Machine-learned estimates follow: all values approximate what the named method would give, and none is a calculation or measurement. Some random noise has been added.

The predicted segregation energy (dopant energy at the best interface site minus that inside the semiconductor) for an extra Na atom between lattice sites at the plane of contact between Cu3Se2 (relaxed from COD 9009856) and Si(001) (remark: an idealized interface), using ML-r2SCAN, is about -2.52 eV.
Note that the ML-r2SCAN segregation energy per dopant atom for the Tl/Si(001) heterointerface hosting interstitial Na (remark: an idealized interface) is about -1.79 eV.
Our ML-r2SCAN estimate of the best-site segregation energy (interface minus semiconductor interior) for substitutional B on the Ge site at an interface site in the Pt3Sn/Ge(001) stack (remark: an idealized interface) is -0.15 eV.
System: Yb3Ge5 on Si(111) with As on a host lattice site at the interface (remark: an idealized interface); functional: ML-r2SCAN; solute segregation energy (energy with the dopant at its preferred interface site less that with it in the semiconductor): -0.7 eV.
The interfacial dopant segregation energy that ML-r2SCAN assigns to Be on the Si sublattice sitting between the Nb (bcc) film and the SiGe(110) surface (remark: an idealized interface) is -1.3 eV.
For the segregation energy (dopant energy at the best interface site minus that inside the semiconductor) of O at an interstitial site in the interfacial region of WSi2/Si(001) (remark: an idealized interface), ML-r2SCAN yields -0.26 eV.
The ML-r2SCAN functional places the interface segregation energy (lowest-energy interface site minus semiconductor bulk site) for one Zn atom in an interstitial position placed at the TiCr2-on-Si(111) interface (remark: an idealized interface) at -1.84 eV.
The segregation energy (energy change on moving the dopant from inside the semiconductor to its most stable interface site) for an extra Na atom between lattice sites placed at the amorphous ErLaO3-on-Si(001) interface (remark: an idealized interface; a learned potential made the glass), according to ML-r2SCAN, is -3.7 eV.
